Estimates for ideal, clean interfaces

ML-r²SCAN+rVV10 gives Cmcm SrSn(001) on Pmc21 ScAlN2(100) [wurtzite (11-20)] (remark: this method failed a lab check: work of separation) a separation work of 1.03 J m⁻².